formula & symmetry & case & method & remark & ionisation energy of the defect's deepest level with respect to the closer band edge [eV] \\
\hline
WO3 & P21/c & interstitial Cl & ML-r2SCAN, against HSE06's band edges & - & 1.0 \\
InAlN$_2$ & Pna2$_1$, No. 33 & Pd substituting for In & ML-r2SCAN, against HSE06's band edges & - & 1.1 \\
InGa$_3$O$_6$ & P-1, No. 2 & Se substituting for Ga & ML-r2SCAN, against HSE06's band edges & - & 1.1 \\
Ga7AlO12 & P-1 & interstitial Cl & ML-r2SCAN, against HSE06's band edges & - & 1.8 \\
Ag$_2$CdSiSe$_2$S$_2$ & C2, No. 5 & Cl substituting for Se & ML-r2SCAN, against HSE06's band edges & - & 0.28 \\
ScSCl & Pmmn, No. 59 & Sn substituting for Sc & ML-r2SCAN+rVV10, against HSE06's band edges & - & 1.1 \\
BeZn3O4 & Pmn21 & Li on Zn's site & ML-r2SCAN, against HSE06's band edges & - & 0.6 \\
Al$_{2}$In$_{2}$Be$_{2}$AgLi$_{3}$S$_{10}$ & No. 1 & N$_\text{S}$ & ML-r2SCAN+rVV10, against HSE06's band edges & - & 1.0 \\
BaPrAlTiO$_6$ & P2$_1$/m, No. 11 & interstitial H atom & ML-r2SCAN, against HSE06's band edges & 4f levels left out & 0.8 \\
Ag2HgGeTe2O2 & C2 & interstitial Ga & ML-r2SCAN+rVV10, against HSE06's band edges & - & 0.22 \\
Ca3Ti2O7 & Cmc21 & Ga on Ti's site & ML-r2SCAN, against HSE06's band edges & - & 0.9 \\
SnSrAg4Te4 & P21212 & interstitial Ba & ML-r2SCAN, against HSE06's band edges & - & 0.33 \\
Na$_3$Ca$_3$AlP$_4$ & P6$_3$mc, No. 186 & Mg substituting for Al & ML-r2SCAN, against HSE06's band edges & - & 0.33 \\
MgZn$_3$Se$_4$ & P-43m, No. 215 & Sb substituting for Se & ML-r2SCAN, against HSE06's band edges & - & 1.2 \\
ZnBeTe$_2$ & Cmmm, No. 65 & interstitial H atom & ML-r2SCAN, against HSE06's band edges & - & 0.7 \\
Ti$_2$ON$_2$ & C2/m, No. 12 & Ge substituting for N & ML-r2SCAN, against HSE06's band edges & - & 0.6 \\
Si$_2$ON$_2$ & Cmc2$_1$, No. 36 & As substituting for Si & ML-r2SCAN, against HSE06's band edges & - & 3.0 \\
As$_2$W$_3$O$_{12}$ & P2$_1$/c, No. 14 & Ge substituting for As & ML-r2SCAN, against HSE06's band edges & - & 1.6 \\
Sb$_2$Se$_3$ & R-3m, No. 166 & interstitial H atom & ML-r2SCAN+rVV10, against HSE06's band edges & - & 0.11 \\
Mg$_2$TeSe & R3m, No. 160 & Bi substituting for Se & ML-r2SCAN+rVV10, against HSE06's band edges & - & 1.2 \\
GdTa$_3$O$_9$ & P2$_1$/m, No. 11 & interstitial O & ML-r2SCAN, against HSE06's band edges & - & 2.0 \\
Mg$_2$SSe & R3m, No. 160 & Cu substituting for Mg & ML-r2SCAN+rVV10, against HSE06's band edges & - & 1.8 \\
ZrSc2O5 & P21/c & interstitial Ru & ML-r2SCAN, against HSE06's band edges & - & 2.6 \\
BeSiN2 & I-42d & interstitial Na & ML-r2SCAN, against HSE06's band edges & - & 0.6 \\
Be$_2$TeSe & R3m, No. 160 & Cu substituting for Be & ML-r2SCAN+rVV10, against HSE06's band edges & - & 0.6 \\
CuAlS$_2$ & I-42d, No. 122 & Be substituting for Al & ML-r2SCAN+rVV10, against HSE06's band edges & - & 0.40 \\
Ba$_3$In$_2$Sb$_4$ & Pnnm, No. 58 & interstitial S atom & ML-r2SCAN+rVV10, against HSE06's band edges & - & 0.16 \\
TaOP & P2$_1$/c, No. 14 & interstitial Fe atom & ML-r2SCAN, against HSE06's band edges & - & 0.5 \\
KZnP & P6$_3$/mmc, No. 194 & Cu substituting for Zn & ML-r2SCAN, against HSE06's band edges & - & 0.6 \\
Ba$_5$Ge$_2$N$_6$ & C2/c, No. 15 & Mn substituting for Ge & ML-r2SCAN, against HSE06's band edges & - & 1.0 \\
PdS2 & P-1 & interstitial H & ML-r2SCAN+rVV10, against HSE06's band edges & - & 0.5 \\
HoSeBr & Pmmn, No. 59 & interstitial Cl atom & ML-r2SCAN+rVV10, against HSE06's band edges & 4f levels left out & 1.0 \\